Machine-learning estimates for possibly hypothetical materials.

Crystal, Symmetry, Functional, Valence-band separation E_v1 − E_v2 within the VBM spin channel [eV]
Rb2InPu3O12, No. 12, ML-DFT (r2SCAN), 0.24
Cs2Rb6CrMo3O16, No. 164, ML-r²SCAN+U, 0.00
Ba2MnCrO6, No. 12, ML-r²SCAN+U, 0.06
RbPu(ZnO3)2, No. 15, ML-DFT (r2SCAN), 0.01